Estimates for ideal, clean interfaces

film of tetragonal platinum manganese (110) on rhombohedral Ge4As2Te7(0001)
functional: estimated r2SCAN+rVV10
remark: this method failed a lab check: work of separation
ideal work of separation (W_sep): 1.43 J/m2

film of orthorhombic cobalt digermanide (110) on orthorhombic chromium tetraboride (001)
functional: estimated r2SCAN+rVV10
ideal work of separation (W_sep): 3.5 J/m2

film of cubic copper(100) on orthorhombic dicalcium silicide (011)
functional: estimated r2SCAN+rVV10
remark: this method failed a lab check: work of separation
ideal work of separation (W_sep): 1.9 J/m2

film of tetragonal Ta3B2(111) on cubic titanium cobalt antimonide (110)
functional: estimated r2SCAN+rVV10
remark: this method failed a lab check: work of separation
ideal work of separation (W_sep): 3.56 J/m2

Cmcm HfGe2(010) on F-43m ScNiSb(100)
functional: estimated r2SCAN+rVV10
remark: this method failed a lab check: work of separation
ideal work of separation (W_sep): 2.44 J/m2

film of cubic cesium(110) on tetragonal hafnium dihydride (101)
functional: estimated r2SCAN+rVV10
ideal work of separation (W_sep): 0.48 J/m2

film of cubic nickel(110) on orthorhombic PtGeSe(100)
functional: estimated r2SCAN+rVV10
remark: this method failed a lab check: work of separation
ideal work of separation (W_sep): 2.6 J/m2

film of hexagonal titanium diboride (10-12) on cubic indium antimonide (110)
functional: estimated r2SCAN+rVV10
remark: this method failed a lab check: work of separation
ideal work of separation (W_sep): 1.88 J/m2